A fitted model's guesses for real and hypothetical materials:

Compound; Space group; Functional; Mean electron mass [m_e]
Ca4As2O; I4/mmm, No. 139; ML-r²SCAN; 0.3
ZnK2P2; Cmcm, No. 63; ML-r2SCAN+rVV10; 0.9
Lu4BaSi5O17; P21/m, No. 11; ML-r²SCAN; 0.5
ZnRaHfO6; C2; ML-r2SCAN+U; 1.3
Mg2SO4; P42/mnm, No. 136; ML-r2SCAN+U; 1.3
ScVRh2Sb2; Pmn21; ML-r²SCAN; 1.5
Ge5H8C5NCl2O3; P-1, No. 2; ML-r2SCAN+rVV10; 2.2
AsH12C8S4N; P21/c, No. 14; ML-r2SCAN+rVV10; 3
Ti3ZrYb8Ba2O22; P-1, No. 2; ML-r2SCAN+U; 46
MgHgF3; P-1, No. 2; ML-r2SCAN+rVV10; 0.7
MnSb4SeTe6; C2/m, No. 12; ML-r2SCAN+rVV10; 0.19
BeTl2I4; P21/m, No. 11; ML-r2SCAN+rVV10; 0.6
Sr4OS3; I-42m; ML-HSE06 with spin-orbit coupling where it matters, over all directions; 0.4
NaK4Br5; I4, No. 79; ML-r2SCAN+rVV10; 0.4
Zn16SnSi7O32; I-4; ML-r²SCAN; 0.4
La2ZnSnGe6N4O12; R-3; ML-r²SCAN; 0.4